Properties predicted by machine learning for materials that may not exist (not simulated directly)

crystal, symmetry, method, result
Zr5Ir6In, Immm, ML-DFT-r2SCAN, resistivity times mean free path along worst axis 33.9 ×10⁻¹⁶ Ω m²
Bi7IrAs8S24, "P4/mmm, tetragonal", ML-r2SCAN+rVV10, volume 23.2 Å³ per atom